Output of a DFT surrogate for known or invented materials.

With ML-r²SCAN+rVV10, we obtain for the orthorhombic AlGaN2(100) [wurtzite (11-20)]/cubic aluminum phosphide (110) interface (remark: this method failed a lab check) a work of separation of 1.56 J/m².